A fitted model's guesses for materials that may not exist

ML-r2SCAN+rVV10 gives CaIn2S4 (space group I422) a conduction-band effective mass of 0.34 mₑ.
ML-r2SCAN predicts that Ba4Fe4O11 (space group Amm2) has a conduction-band effective mass of 4.2 mₑ.
ML-r2SCAN+U gives CaMn(HfO3)2 (space group P21/c) a shear modulus of 73 GPa.
an ML model of a dielectric-dependent hybrid+SOC predicts that the BaSn0.5Ti0.5O3–KTaO3 heterointerface (substrate: PbZr0.5Hf0.5O3(001)) (remark: this method failed a lab check) has a ΔEc (second layer relative to the first layer) of -0.94 eV.
ML-HSE06+SOC predicts that the In0.625Al0.1875Ga0.1875As–Al0.0625Ga0.9375As0.75Sb0.25 heterointerface (substrate: GaAs(110)) (remark: this method failed a lab check) has a ΔEc (second layer relative to the first layer) of 0.34 eV.
ML-HSE06+SOC gives the HgMgSe (Hg fraction 0.6875)–GaAsSb (Sb fraction 0.9375) heterointerface (substrate: InP(001)) (remark: this method failed a lab check) a ΔEc (second layer relative to the first layer) of 1.15 eV.
ML-r2SCAN+rVV10 with HSE06 band edges gives V(110)/YF3(111) (β-YF3 type) a Schottky barrier height for electrons of 3.40 eV.
ML-r2SCAN+rVV10 predicts that non-crystalline Ga27In5Te68 (remark: a learned potential made the glass) has an E-modulus of 25.2 GPa.